Machine-learning estimates, not calculations

surrogate r2SCAN+rVV10 predicts that P2_1/c MoO2(10-1)/R-3m RbSmS2(10-14) (remark: this method failed a lab check: work of separation) has a work of separation of 0.61 J/m².